Estimates from a network trained on simulations for materials that may not exist.

AlAs0.1875Sb0.8125–In0.125Al0.875As0.0625Sb0.9375 heterointerface, (001) orientation, at the in-plane lattice constant of InAs by ML-HSE06 + spin-orbit coupling (remark: this method failed a lab check) => electron barrier from AlAs0.1875Sb0.8125 into In0.125Al0.875As0.0625Sb0.9375 0.07 eV
Si0.28125Ge0.71875–AlP heterointerface, (001) orientation, at the in-plane lattice constant of GaAs0.125P0.875 by ML-HSE06 + spin-orbit coupling (remark: this method failed a lab check) => electron barrier from Si0.28125Ge0.71875 into AlP -0.36 eV
AlP–In0.1875Al0.8125As heterointerface, (001) orientation, at the in-plane lattice constant of GaP by ML-HSE06 + spin-orbit coupling (remark: this method failed a lab check) => electron barrier from AlP into In0.1875Al0.8125As 0.11 eV
Hg0.5Cd0.5S/In0.75Al0.25As0.4375P0.5625 on InP(001) by ML-HSE06 + spin-orbit coupling (remark: this method failed a lab check) => electron barrier from Hg0.5Cd0.5S into In0.75Al0.25As0.4375P0.5625 0.83 eV
AlP0.875Sb0.125–In0.0625Al0.5625Ga0.375As heterointerface, (001) orientation, at the in-plane lattice constant of GaAs by ML-HSE06 + spin-orbit coupling (remark: this method failed a lab check) => electron barrier from AlP0.875Sb0.125 into In0.0625Al0.5625Ga0.375As 0.60 eV
Si0.96875Sn0.03125/Si0.71875Ge0.28125 on Si0.96875Sn0.03125(001) by ML-HSE06 + spin-orbit coupling (remark: this method failed a lab check) => electron barrier from Si0.96875Sn0.03125 into Si0.71875Ge0.28125 0.12 eV
AlAs0.625Sb0.375/In0.6875Al0.25Ga0.0625As0.4375P0.5625 on GaAs(001) by ML-HSE06 + spin-orbit coupling (remark: this method failed a lab check) => electron barrier from AlAs0.625Sb0.375 into In0.6875Al0.25Ga0.0625As0.4375P0.5625 -0.07 eV
In0.125Al0.875N–In0.125Al0.75Ga0.125N heterointerface, (0001) orientation, at the in-plane lattice constant of AlN by ML-HSE06 + spin-orbit coupling (remark: this method failed a lab check) => electron barrier from In0.125Al0.875N into In0.125Al0.75Ga0.125N -0.16 eV
ZnSe–Hg0.5Zn0.5S0.3125Se0.6875 heterointerface, (001) orientation, at the in-plane lattice constant of GaAs by ML-HSE06 + spin-orbit coupling (remark: this method failed a lab check) => electron barrier from ZnSe into Hg0.5Zn0.5S0.3125Se0.6875 -1.13 eV
Zn0.1875Cd0.8125Se–In0.0625Ga0.9375As heterointerface, (001) orientation, at the in-plane lattice constant of InP by ML-HSE06 + spin-orbit coupling (remark: this method failed a lab check) => electron barrier from Zn0.1875Cd0.8125Se into In0.0625Ga0.9375As 0.12 eV
ZnTe/GaAs0.0625Sb0.9375 on InP(110) by ML-HSE06 + spin-orbit coupling (remark: this method failed a lab check) => electron barrier from ZnTe into GaAs0.0625Sb0.9375 -0.60 eV
Al0.375Ga0.625As0.6875P0.3125/AlP on GaAs(110) by ML-HSE06 + spin-orbit coupling (remark: this method failed a lab check) => electron barrier from Al0.375Ga0.625As0.6875P0.3125 into AlP -0.51 eV